At the ML-r2SCAN level, Nb5VPt2 (P-4m2, #115) shows a Re(ε) at 633 nm of -5.5. At the ML-r2SCAN level, SrMgSbCl (P4/nmm) shows a first moment of the normalized phonon density of states of 143 cm⁻¹. According to ML-r2SCAN, MgTaO3 (R32) has a Fröhlich coupling constant α for electrons of 2.64. At the ML-r2SCAN+rVV10 and r2SCAN level, Al2In3Si5Ag5Te20 (R-3m, #166) shows a mean LO phonon frequency ω_LO of 19.8 meV. According to ML-r2SCAN, Ca2Cu4Ga3Ge (P-4m2, #115) has a reflectance at 650 nm of 75.1 %. According to ML-r2SCAN+U+rVV10, GeFeO2 (P2/c, #13) has a vib. free energy (50 K) of 54.4 meV/atom. According to ML-r2SCAN, La2TaRh3P4 (P-4m2) has a heat of formation with spin-orbit effects included of -1.17 eV atom⁻¹. According to ML-r2SCAN+rVV10, ZrRuZnSn (F-43m, #216) has an energy separation ΔE to the next valence band of 0.004 eV.